Surrogate-model predictions for possibly hypothetical materials.

junction between In0.625Al0.375As0.875Sb0.125 and InAs (substrate: GaSb(001)); ML-HSE06 + spin-orbit coupling (remark: this method failed a lab check); hole barrier from the first layer into the second: 0.03 eV
junction between Zn0.875Mg0.125S0.9375Te0.0625 and AlP (substrate: GaAs(001)); ML-HSE06 + spin-orbit coupling (remark: this method failed a lab check); hole barrier from the first layer into the second: -0.33 eV
junction between Si0.6875Ge0.28125Sn0.03125 and Si0.90625Ge0.0625Sn0.03125 (substrate: Si0.5Ge0.5(001)); ML-HSE06 + spin-orbit coupling (remark: this method failed a lab check); hole barrier from the first layer into the second: 0.10 eV
junction between ZnS and HgxZn1−xTe (x = 0.3125) (substrate: Zn0.4375Mg0.5625S(110)); ML-HSE06 + spin-orbit coupling (remark: this method failed a lab check); hole barrier from the first layer into the second: -2.08 eV
CdSe/In0.625Ga0.375As0.5P0.5 on ZnTe(001); ML-HSE06 + spin-orbit coupling (remark: this method failed a lab check); hole barrier from the first layer into the second: -0.74 eV
junction between InxGa1−xAs (x = 0.625) and Hg0.4375Zn0.5Mg0.0625Se0.8125Te0.1875 (substrate: InP(001)); ML-HSE06 + spin-orbit coupling (remark: this method failed a lab check); hole barrier from the first layer into the second: 0.31 eV
junction between InxAl1−xAs (x = 0.75) and In0.25Al0.75As0.1875P0.8125 (substrate: AlAs0.6875Sb0.3125(001)); ML-HSE06 + spin-orbit coupling (remark: this method failed a lab check); hole barrier from the first layer into the second: 0.54 eV
junction between GaAs1−xSbx (x = 0.625) and Al0.125Ga0.875As0.1875Sb0.8125 (substrate: InAs0.9375Sb0.0625(110)); ML-HSE06 + spin-orbit coupling (remark: this method failed a lab check); hole barrier from the first layer into the second: 0.01 eV